Estimated by a model fitted to DFT

With surrogate HSE06, we obtain for Sc substituting for Hf in the first coordination shell of an interstitial Cr atom in polar orthorhombic HfO2 a binding energy (positive if they attract) (Sc_Hf(-1) + Cr_i(0) → Sc_Hf–Cr_i(-1)) of 0.24 eV.

Calculations on interstitial Li next to interstitial N in alpha-quartz SiO2 in P3221 with ML-estimated HSE06 (remark: shallow levels aren't counted) yield a transition level above valence band (0/-2) of 7.67 eV.

Calculations on mobile interstitial Pd [+1] in rock-salt MgO with estimated HSE06 yield a rate-limiting migration barrier of 0.48 eV.

With ML-predicted HSE06, we obtain for a Cu interstitial paired with a H atom at an interstitial site in diamond-cubic Ge in Fd-3m a binding energy with the Fermi level at mid-gap of 0.85 eV.

Calculations on a complex of a Li interstitial and a Sb_i interstitial in zinc-blende GaSb with estimated HSE06 yield a neutral-state association energy of 0.78 eV.

Calculations on P_O + V_O complex carrying total charge +1 in rutile TiO2 with surrogate r2SCAN yield a kinetic barrier to long-range diffusion of 1.69 eV.

Calculations on mobile interstitial Ni in the +1 charge state in Y2O3 in Ia-3 (bixbyite) with ML-predicted r2SCAN yield a hopping barrier for long-range diffusion of 0.88 eV.

Calculations on Zr_i [+4] in Si3N4 in P63/m (β-phase) with surrogate r2SCAN yield a migration energy of 0.72 eV.

With ML-estimated HSE06, we obtain for W in place of one Hf atom beside substitutional Sb on the Hf sublattice in HfZrO4 in Pc (an ordered alloy) a fixed-charge binding energy (q = +1) of 0.11 eV.

Calculations on the Be_i defect directly beside Sb at a site normally held by C in diamond (C) with surrogate HSE06 yield a binding energy (positive if they attract) (Fermi level at mid-gap) of -0.46 eV.

With estimated HSE06, we obtain for Na on the Ga sublattice and As at a site normally held by N on neighbouring sites in wurtzite GaN (remark: shallow levels aren't counted) a +2/+1 ionization level above the VBM of 0.74 eV.

With estimated HSE06, we obtain for migration of interstitial C in ZnTe in F-43m (zinc-blende, charge 0) a migration enthalpy of 0.76 eV.

Calculations on Fe at an interstitial site paired with substitutional N on the S site at nearest-neighbour distance in zinc-blende ZnS with ML-predicted HSE06 yield a neutral-state association energy of 2.87 eV.

Calculations on the nearest-neighbour pair of Se on the O sublattice and Co at an interstitial site in sapphire (Al2O3) with ML-estimated HSE06 (remark: shallow levels aren't counted) yield a transition level above valence band (+3/+2) of 1.36 eV.

Calculations on the first-neighbour pair formed by the Mo-on-Ga substitution and one Te atom in place of a host As atom in zinc-blende GaAs in F-43m with ML-HSE06 (remark: shallow levels aren't counted) yield a ε(+1/0) − E_V of 0.76 eV.

With ML-estimated HSE06, we obtain for a Mn atom at an interstitial site beside Cl substituting for O in Cu2O in Pn-3m a binding energy (positive if they attract) (Fermi level at mid-gap) of 0.63 eV.